Surrogate-model predictions

surrogate r2SCAN+rVV10 gives the pentamolybdenum trisilicide (101)–titanium(0001) interface (remark: this method has passed no lab check, and failed one on pairs that react) an interfacial work of separation of 4.87 J/m².

surrogate r2SCAN+rVV10 gives LaZn$_{5}$(0001) (P6/mmm) on top of zinc(0001) (P6$_{3}$/mmc) an interfacial work of separation of 1.97 J/m².

surrogate r2SCAN+rVV10 gives Ir$_{3}$Si(001) (I4/mcm) on top of BaAg$_{5}$(11$\bar{2}$1) (P6/mmm) an interfacial work of separation of 2.87 J/m².

surrogate r2SCAN+rVV10 predicts that Pm-3m CoGa(111) on P63/mmc LaSeF(0001) (remark: this method failed a lab check: work of separation) has an interfacial work of separation of 1.16 J/m².

surrogate r2SCAN+rVV10 predicts that ruthenium(10$\bar{1}$1) (P6$_{3}$/mmc) on top of gallium(111) (Cmce) has an interfacial work of separation of 3.91 J/m².

surrogate r2SCAN+rVV10 gives the scandium diboride (10$\bar{1}$1)–Pt$_{3}$Sn(111) interface (remark: this method has passed no lab check, and failed one on pairs that react) an interfacial work of separation of 3.21 J/m².

surrogate r2SCAN+rVV10 predicts that tantalum(110) (Im$\bar{3}$m) on top of lanthanum gallate (001) (Pnma) (remark: this method failed a lab check: work of separation) has an interfacial work of separation of 2.97 J/m².

surrogate r2SCAN+rVV10 predicts that Ag(100) on top of Ag2BaSnSe4(010) (remark: this method failed a lab check: work of separation) has an interfacial work of separation of 0.86 J/m².

surrogate r2SCAN+rVV10 predicts that strontium fluoride (111) (Fm$\bar{3}$m) on top of barium stannate (100) (Pm$\bar{3}$m) has an interfacial work of separation of 0.61 J/m².

surrogate r2SCAN+rVV10 gives neodymium aluminate (10$\bar{1}$4) (R$\bar{3}$c) on top of bismuth germanate (110) (I$\bar{4}$3d) an interfacial work of separation of 1.48 J/m².

surrogate r2SCAN+rVV10 predicts that dimolybdenum nitride (101) (I4$_{1}$/amd) on top of potassium tetrafluoroaluminate (102) (P4/mbm) (remark: this method failed a lab check: work of separation) has an interfacial work of separation of 0.57 J/m².

surrogate r2SCAN+rVV10 predicts that platinum(111) (Fm$\bar{3}$m) on top of gallium phosphate (10$\bar{1}$2) (P3$_{1}$21) (remark: this method failed a lab check: work of separation) has an interfacial work of separation of 1.49 J/m².

surrogate r2SCAN+rVV10 gives ThCu$_{2}$P$_{2}$(10$\bar{1}$1) (P$\bar{3}$m1) on top of lanthanum borate (100) (Pnma) an interfacial work of separation of 0.89 J/m².

surrogate r2SCAN+rVV10 gives Fm-3m Ir2P(100) on R-3m Ba3V2O8(01-12) (remark: this method failed a lab check: work of separation) an interfacial work of separation of 1.03 J/m².

surrogate r2SCAN+rVV10 gives the osmium dioxide (110)–lithium(110) interface (remark: this method has passed no lab check, and failed one on pairs that react) an interfacial work of separation of 2.75 J/m².

surrogate r2SCAN+rVV10 predicts that F-43m AlSb(111)B on P-3m1 BaMg2As2(0001) has an interfacial work of separation of 1.05 J/m².